Estimates for ideal, clean interfaces

surrogate r2SCAN+rVV10 predicts that Ti2GaN (0001) on hexagonal Si3N4 (10-10) (remark: this method failed a lab check: work of separation) has a work of separation of 4.18 J/m².